MgVCo4 (F-43m) / ML-DFT-r2SCAN / saturation magnetisation μ_0M_s 0.739 T
CoSeF6 (P1, No. 1) / ML-r2SCAN+U / C66 16.9 GPa
Pd5BiTe (P4/mmm, No. 123) / ML-DFT-r2SCAN / ε″ (interband, 1 eV) 25.4
Ca2La6Zn9Ag2Pt4 (P1, No. 1) / ML-DFT-r2SCAN / dielectric loss factor ε″ at 633 nm wavelength 16.0